Machine-learning estimates, not calculations

4H-SiC, Cu_i defect adjacent to one B atom in place of a host C atom; estimated HSE06 (remark: shallow levels aren't counted); +1/0 thermodynamic level (from VBM) 0.26 eV
wurtzite GaN, Al_Ga-Ta_Ga complex; ML-HSE06 (remark: shallow levels aren't counted); transition level above valence band (+2/+1) 2.5 eV
crystalline InGaZnO4, with Ga and Zn ordered in rows, Y at an In site beside Mg in place of one Zn atom; surrogate HSE06; binding energy of the neutral pair 0.02 eV
monoclinic ZrO₂ in P2₁/c, La substitutional on Zr next to a vanadium interstitial; ML-hybrid DFT (HSE06); E_b (positive if bound) for (La(Zr)–vanadiumᵢ)⁺¹ from La(Zr)⁻¹ + vanadiumᵢ⁺² 0.67 eV
alpha-Al2O3 in R-3c, C on Al's site next to interstitial Cu; estimated HSE06; association energy for C_Al(-3) + Cu_i(+1) → C_Al–Cu_i(-2) 4.01 eV
monoclinic HfO2 in P21/c, Li_Hf-Ta_Hf pair; ML-predicted HSE06 (remark: shallow levels aren't counted); location of ε(-2/-3) above the valence band edge 5.27 eV
α-quartz GeO2 in P3121, chlorine interstitial beside magnesium in place of one germanium atom; estimated HSE06 (remark: shallow levels aren't counted); transition level below conduction band (0/-1) 3.3 eV
rutile TiO2, Ni on the Ti site beside Nb replacing a Ti atom; ML-predicted HSE06; binding energy (positive if they attract) (Nb_Ti(+1) + Ni_Ti(-2) → Nb_Ti–Ni_Ti(-1)) 0.12 eV